Machine-learning estimates, not calculations

surrogate r2SCAN+rVV10 gives a film of CsCl-type NdZn(110) on γ′-Cu₃Al(100) a W_sep of 2.48 J/m2.
surrogate r2SCAN+rVV10 gives a film of tetragonal Nb₄N₅(100) on hexagonal PtSb(10-11) a W_sep of 2.04 J/m2.
surrogate r2SCAN+rVV10 predicts that Sr(001) on NbO(110) (niobium monoxide structure) (remark: this method has passed no lab check, and failed one on pairs that react) has a W_sep of 1.72 J/m2.
surrogate r2SCAN+rVV10 gives the interface between Pt(001) and ilmenite-type ZnTiO₃(10−14) (remark: this method failed a lab check: a work of adhesion's change between two substrates) a W_sep of 1.3 J/m2.
surrogate r2SCAN+rVV10 predicts that Pnma CaZrO3(001) on P-4m2 InGaP2(100) [zincblende (110)] has a W_sep of 1.24 J/m2.
surrogate r2SCAN+rVV10 predicts that a film of cubic Lu₂O₃(110) on antifluorite Na₂Te(110) has a W_sep of 0.87 J/m2.
surrogate r2SCAN+rVV10 predicts that a film of palmierite-type Ba₃P₂O₈(0001) on rhombohedral Al₄C₃(0001) has a W_sep of 0.53 J/m2.
surrogate r2SCAN+rVV10 predicts that a film of D022 NbGa₃(101) on fcc Pt(111) has a W_sep of 4.22 J/m2.
surrogate r2SCAN+rVV10 gives a film of orthorhombic LaRh(001) on trigonal La₂O₃(01-11) (remark: this method failed a lab check: work of separation) a W_sep of 1.1 J/m2.
surrogate r2SCAN+rVV10 predicts that Pm-3m Ni3Si(100) on P42/nmc ZrO2(100) (remark: this method failed a lab check: work of separation) has a W_sep of 1.82 J/m2.
surrogate r2SCAN+rVV10 predicts that a film of rhombohedral ScCl₃(0001) on α-BiNbO₄(010) has a W_sep of 0.16 J/m2.
surrogate r2SCAN+rVV10 predicts that a film of tetragonal MgF₂(100) on rhombohedral SrNiF₆(11-20) has a W_sep of 0.43 J/m2.
surrogate r2SCAN+rVV10 gives a film of tetragonal WSi₂(001) on cubic BeSe(110) (remark: this method failed a lab check: work of separation) a W_sep of 0.77 J/m2.
surrogate r2SCAN+rVV10 predicts that a film of tetragonal CoGa₃(100) on cubic TiN(100) has a W_sep of 1.62 J/m2.
surrogate r2SCAN+rVV10 predicts that Pm-3n Nb3Te(100) on Pbcn Rh2O3(100) (remark: this method failed a lab check: work of separation) has a W_sep of 4.56 J/m2.
surrogate r2SCAN+rVV10 predicts that Cmcm ScGe2(021) on Fddd Ag2SO4(011) (remark: this method failed a lab check: work of separation) has a W_sep of 1.38 J/m2.